Estimates, from a fitted model

Columns: ML-estimated bulk modulus B [GPa]; ML-estimated shear modulus [GPa]; ML-estimated heat of formation [eV atom⁻¹]; ML-estimated melting point T_m [K]
LaNaO2 (R-3m) = 77 43.1 -2.96 2026
Ce3Pr2NO10 = 130 54 -3.36 2164
Co₃Ge = 190 67 -0.13 1351
La₀.₄Gd₀.₆ = 32 17.9 -0.07 1315
BaLuSi₄N₇ = 190 113 -1.49 2352
LaBSe3 = 49 20.2 -1.28 1344
Zn(BiSe2)2 = 38 17.9 -0.45 1018
Br₁₃N₂ = 9 4.72 0.17 288
P₂Pd₄Pb₃O₁₄ = 69 27.7 -1.40 1245
TeCo = 80 43.1 -0.20 1293
FeAs₀.₉₈Er₀.₀₂ = 120 79 -0.25 1302
Mg4Mn3Cr3Si2O20 = 120 60 -2.52 1614
LaH = 51 28.7 -0.58 1397
Sc₀.₅₉Zr₀.₄₁F₃.₃ = 62 42.7 -4.13 1540
Ba0.42Ni4Sb10.97Sn1.03 = 80 42.4 -0.23 1050
Ti2Au = 140 55 -0.32 1640
Ho₂NiGe₂ = 100 57 -0.88 1759
Ge₂SeO = 30 17.6 -0.73 802
RbNdP₄Pd₄ (P4/mmm) = 90 43.6 -0.80 1469
Mn₀.₈₉Fe₀.₁₁CoSi = 160 88 -0.43 1547
Zn₀.₉₁Mn₀.₀₉Se = 64 25.9 -0.86 1556
NiAg2SO5 = 72 20.3 -1.10 1083
LiIrO3 = 150 66 -1.28 1313
InPdSb = 90 27.8 -0.46 1038
Er2Zr2O7 (Fd-3m) = 170 92 -3.84 2517
Zn₀.₀₃Cu₀.₉₇ = 140 49.1 -0.01 1291
MgBe₂Zn₂Te₅ = 52 25.3 -0.59 1356
Sr3(AsO4)2 = 80 41.0 -2.62 1853
BaCo = 20 7.9 0.10 903
RuO₀.₈S₁.₂ = 210 123 -0.89 1653
EuIn₃ = 48 24.9 -0.49 1167
EuAsO₃ = 100 44.4 -2.52 1390